Estimates, from a fitted model

Room-temperature ML-estimated band gap energy of K0.97Cs0.03InS2: 3.04 eV
> what's the room-temperature ML-estimated band gap of Na2ReH9?
6.37 eV
Rb2KTlBr6 displays an ML-estimated band gap of 2.49 electron-volts.
The ML-estimated fundamental gap of Rb2GeTe3 takes the value 1.21 electronvolts.
Bi2Te0.48Se2.52 is described by an ML-estimated E_g of 0.32 eV.
ML-estimated band gap of La4InRuO9 is 2.0 eV at RT.
The material of interest, SrBi4Ti4O15, has an ML-estimated band gap energy of 4.02 eV.
Q: What is the ML-estimated fundamental band gap of Li0.94Cs0.06Br (Fm-3m)?
A: 6.97 eV.
CsBiTe2 — ML-estimated fundamental gap: 0.9 electronvolts
The ML-estimated band gap of Ti15NbO32 (room temperature) is 3.4 electronvolts.
The ML-estimated bandgap of Cu2Cd0.2Zn0.8GeS4 is 2.2 eV.
NiO0.78Cl0.22 displays an ML-estimated energy gap of 4.48 electron-volts.